A fitted model's guesses (not simulated directly)

When CaIn2Ga2Sb4As2 (#7) is calculated with ML-r2SCAN+rVV10, the bulk modulus (K) is 46 GPa. We ran ML-r2SCAN+U on VSnGeP2O10 (#146) and found that its bulk modulus (K) is 60 GPa. We ran ML-r2SCAN on Ce3VCu3Ge6Ir (P1) and found that its bulk modulus (K) is 99 GPa. When TlBaSn2N2 (#164) is calculated with ML-r2SCAN+rVV10, the bulk modulus (K) is 40 GPa. When RhBi2 (#12) is calculated with ML-r2SCAN+rVV10, the bulk modulus (K) is 56 GPa. When Sr3TeO6 (R-3) is calculated with ML-r2SCAN, the bulk modulus (K) is 97 GPa. We ran ML-r2SCAN on Hf12Sb6AsP2Pb3 (#25) and found that its bulk modulus (K) is 105 GPa. When ZnPd8 (#139) is calculated with ML-r2SCAN, the bulk modulus (K) is 180 GPa. We ran ML-r2SCAN on MgAlCo10Cu2Ni6 (#119) and found that its bulk modulus (K) is 185 GPa. When HgIF (#129) is calculated with ML-r2SCAN+rVV10, the bulk modulus (K) is 22 GPa. We ran ML-r2SCAN on SrCrO4 (#14) and found that its bulk modulus (K) is 60 GPa. We ran ML-r2SCAN on PrCoIn (#62) and found that its bulk modulus (K) is 66 GPa. We ran ML-r2SCAN on WTaAl4 (#71) and found that its bulk modulus (K) is 164 GPa. We ran ML-r2SCAN+rVV10 on Sr5SiO4Br6 (C2/c) and found that its bulk modulus (K) is 40 GPa. When CaNb3Mo3Se8 (#12) is calculated with ML-r2SCAN, the bulk modulus (K) is 74 GPa. When Sr3Ca10ScSb13 (#5) is calculated with ML-r2SCAN, the bulk modulus (K) is 40 GPa. We ran ML-r2SCAN on Al2WN4 (#194) and found that its bulk modulus (K) is 187 GPa. We ran ML-r2SCAN on Ca2CoRhSn4 (#38) and found that its bulk modulus (K) is 67 GPa. We ran ML-r2SCAN on AgAlSnSe4 (#74) and found that its bulk modulus (K) is 65 GPa. When Ca2ZnIn2 (#62) is calculated with ML-r2SCAN, the bulk modulus (K) is 40 GPa. We ran ML-r2SCAN on Fe8SiSnSb4 (Pmma) and found that its bulk modulus (K) is 88 GPa. When LiAgSb (#216) is calculated with ML-r2SCAN, the bulk modulus (K) is 54 GPa. When Al12ScSn3 (#47) is calculated with ML-r2SCAN, the bulk modulus (K) is 76 GPa. We ran ML-r2SCAN on TmWO4Cl (#2) and found that its bulk modulus (K) is 69 GPa.